Machine-learning estimates, not calculations

- Pt₂Si(100) (I4/mmm) on top of PtCoO₂(011̄2) (R3̄m): estimated r²SCAN+rVV10 work of separation 2.1 J/m²
- ZnSe₂(110) (Pa3̄) on top of ZrO₂(100) (P4₂/nmc): estimated r²SCAN+rVV10 work of separation 0.7 J/m²
- film of La(001) on WSi-terminated W5Si3-type W₅Si₃(110): estimated r²SCAN+rVV10 (remark: this method has passed no lab check, and failed one on pairs that react) work of separation 3 J/m²
- CoGe₂(110) (Cmce) on top of RbGeI₃(110) (Pm3̄m): estimated r²SCAN+rVV10 (remark: this method failed a lab check: work of separation) work of separation 0.7 J/m²
- Nb₅Si₃(100) (I4/mcm) on top of Zr(101̄1) (P6₃/mmc): estimated r²SCAN+rVV10 work of separation 3.8 J/m²
- TmAu(100) (Pm3̄m) on top of TiSi(210) (Pnma): estimated r²SCAN+rVV10 work of separation 2.7 J/m²
- HoRh(100) (Pm3̄m) on top of ScN(100) (Fm3̄m): estimated r²SCAN+rVV10 (remark: this method failed a lab check: work of separation) work of separation 2.2 J/m²
- TiAl₃(101) (I4/mmm) on top of Cr(110) (Im3̄m): estimated r²SCAN+rVV10 work of separation 3.4 J/m²
- Pm-3m Sc3InN(110) on Pm-3m Cu3Au(110): estimated r²SCAN+rVV10 work of separation 2.9 J/m²
- Lu(0001) (P6₃/mmc) on top of NbP(101) (I4₁md): estimated r²SCAN+rVV10 work of separation 4.3 J/m²
- SrTl(110) (Pm3̄m) on top of Tl(101̄0) (P6₃/mmc): estimated r²SCAN+rVV10 work of separation 1 J/m²
- ZrH₂(101) (I4/mmm) on top of Ti₂O(0001) (P3̄m1): estimated r²SCAN+rVV10 work of separation 3.2 J/m²
- R-3m Pt3Te4(0001) on P6322 BaAl2O4(0001): estimated r²SCAN+rVV10 (remark: this method failed a lab check: work of separation) work of separation 0.5 J/m²
- NbRu(101) (P4/mmm) on top of CuInTe₂(110) (I4̄2d): estimated r²SCAN+rVV10 (remark: this method failed a lab check: work of separation) work of separation 2.1 J/m²
- Fm-3m YSe(100) on P63/mmc Ti2AlN(0001): estimated r²SCAN+rVV10 work of separation 2.2 J/m²
- Ta₂C(011̄1) (P3̄m1) on top of Ga₂O₃(100) (C2/m): estimated r²SCAN+rVV10 (remark: this method failed a lab check: work of separation) work of separation 1.9 J/m²
- Zr₃AlN(001) (Cmcm) on top of GdVO₄(110) (I4₁/amd): estimated r²SCAN+rVV10 (remark: this method failed a lab check: work of separation) work of separation 2.1 J/m²
- V₂AlC(0001) (P6₃/mmc) on top of NbO(100) (Pm3̄m): estimated r²SCAN+rVV10 work of separation 4.4 J/m²
- TbHg(100) (Pm3̄m) on top of YAg(100) (Pm3̄m): estimated r²SCAN+rVV10 work of separation 2.8 J/m²
- I41/amd Sn(100) on P4/mmm CuAu(101): estimated r²SCAN+rVV10 work of separation 1.8 J/m²
- ThGe(100) (Fm3̄m) on top of NbSb₂(201̄) (C2/m): estimated r²SCAN+rVV10 work of separation 1.4 J/m²
- Fm-3m TbAs(100) on Fd-3m C(100): estimated r²SCAN+rVV10 (remark: this method failed a lab check: work of separation) work of separation 2.7 J/m²
- ScS(100) (Fm3̄m) on top of YZn(111) (Pm3̄m): estimated r²SCAN+rVV10 work of separation 1.2 J/m²
- F-43m ScPtSb(110) on P-3m1 MgBe2N2(0001): estimated r²SCAN+rVV10 work of separation 0.7 J/m²
- ZnGeO₃(0001) (R3̄) on top of CdCl₂(0001) (R3̄m): estimated r²SCAN+rVV10 work of separation 0.3 J/m²
- ScGe(111) (Cmcm) on top of Pd₂B(010) (Pnnm): estimated r²SCAN+rVV10 work of separation 2.4 J/m²
- YTaO₄(001) (P2/c) on top of GdScO₃(110) (Pnma): estimated r²SCAN+rVV10 work of separation 2.1 J/m²
- LiBr(100) (Fm3̄m) on top of PtAs₂(100) (Pa3̄): estimated r²SCAN+rVV10 work of separation 0.3 J/m²
- As(0001) (R3̄m) on top of YOF(0001) (R3̄m): estimated r²SCAN+rVV10 (remark: this method failed a lab check: work of separation) work of separation 0.4 J/m²
- film of Na(110) on Si₃N₄(101̄0) (β-silicon nitride type): estimated r²SCAN+rVV10 (remark: this method failed its lab check) work of separation 1.2 J/m²
- P213 PdGa(100) on Fm-3m La(110): estimated r²SCAN+rVV10 work of separation 2.6 J/m²
- Ta₂B(001) (I4/mcm) on top of FeP₂(101) (Pnnm): estimated r²SCAN+rVV10 (remark: this method failed a lab check: work of separation) work of separation 5.5 J/m²